README: all listed values are machine-learned estimates of what the stated method would give and should not be cited as calculations or measurements. Some random noise has been added.

When the first-neighbour pair formed by substitutional Al on the Ge site and a single Li atom replacing Ge in SiGe, ordered as zinc blende (the real alloy is random) (remark: all defects neutral) is treated with ML-HSE06, the defect-defect binding energy is 0.7 eV.
We consider the nearest-neighbour pair of substitutional Ba on the Si site and the Ag_i defect in SiGe, for which the ML-HSE06 complex binding energy (sum of the two neutral formation energies minus that of the neutral pair) is 2.69 eV.
For the pair binding strength (energy by which the neutral pair lies below its separate neutral constituents) for the 1NN complex of substitutional Mn on the Ge site with Cr substituting for Si in SiGe (F-43m), the ML-HSE06 value is 2.1 eV.
According to ML-HSE06, the total cluster binding energy for the Zn2MgV cluster in silicon (remark: all defects neutral) equals 5.7 eV.
Note on the Ni_i defect attached to the dopant-decorated vacancy B4V in silicon: incremental binding energy (separate cluster and interstitial minus the combined complex, all neutral) with ML-HSE06 is 1.46 eV.
Estimated energy of segregation (dopant at the optimal interface site minus dopant in the semiconductor) for interstitial Mo at the interface of SiGe(001) with an overlayer of Pd3P (remark: an idealized interface) (ML-r2SCAN): -2.38 eV.
We report the ML-HSE06 pair binding energy (energy of the isolated neutral defects minus that of the neutral pair) for Cr on a host lattice site and an interstitial Nb atom on neighbouring sites in silicon as about 2.8 eV.
For the nearest-neighbour configuration of a single C atom replacing O and Br occupying one O site in litharge-type SnO, the ML-HSE06 defect-pair binding energy (all species neutral, positive for attraction) is about 1.0 eV.
Method: ML-HSE06; property: binding energy (energy released when two neutral defects form a neutral pair); structure: the first-neighbour pair formed by the C_i defect and one Cl atom in place of a host S atom in MoS2 (P63/mmc); value: 0.0 eV.
In the case of substitutional Co on the In site as a nearest neighbour of Nb substituting for In in bixbyite In2O3, the pairing energy (isolated neutral defects minus neutral pair, positive if bound) from ML-HSE06 is about 0.0 eV.
Applied to the Pt(001)/rutile-type TiO2(100) interface with O at 7.4 atoms per nm² (remark: not checked against measurements), ML-r2SCAN gives the relaxed work of separation as 0.2 J/m².
ML-r2SCAN+rVV10 | the Bi(0001)/β-gallia-type Ga2O3(100) boundary decorated with a sheet density of 4.7e14 F atoms per cm² (remark: this method failed a lab check: a work of adhesion's change between two substrates) | interfacial work of separation | 0.4 J/m²
Property: film-substrate work of separation (including relaxation, with the impurity remaining on the surface where it is more stable); system: the Nb(110)/baddeleyite-type HfO2(-111) junction incorporating 0.45 ML of B (remark: this method failed a lab check: a work of adhesion's change between two substrates); ML-r2SCAN+rVV10 value: about 1.9 J/m².
Property: neutral-pair binding energy (positive when the pair is more stable than its separate neutral parts); system: a single Co atom replacing Si as a nearest neighbour of substitutional P on the Ge site in SiGe; ML-HSE06 value: 2.2 eV.
What does ML-HSE06 give for the interstitial detachment energy (cost of moving the added interstitial far from the cluster, all species neutral) of Si (Fd-3m) containing interstitial S attached to a monovacancy with two In substituted in its first shell? 5.21 eV.
Going by ML-HSE06, the association energy (energy released on pairing, with all species neutral) for Re on the Ge sublattice directly beside Ca on the Ge sublattice in germanium should be 1.47 eV.
For Ag at an interstitial site at the interface of Rh2Sb on Si(001) (remark: an idealized interface), the dopant segregation energy (positive if the dopant prefers the semiconductor interior to every interface site) expected from ML-r2SCAN is -2.5 eV.
